tetragonal GdPd2O4 (I41/a) | ML-r2SCAN | modulus of rigidity 55 GPa